These calculated values have been blurred a little, so none is exact

{"formula": "monoclinic HfO2", "case": "nearest-neighbour configuration of Mg at a site normally held by Hf and Sn substituting for Hf", "xc": "approximate HSE06", "remark": "the host may rearrange around Mg_Hf–Sn_Hf(+2); the host may rearrange around Mg_Hf–Sn_Hf(+1); a lower state of Mg_Hf–Sn_Hf(+1) may be missing", "thermodynamic charge transition level (+2/+1) from the valence band [eV]": 0.52}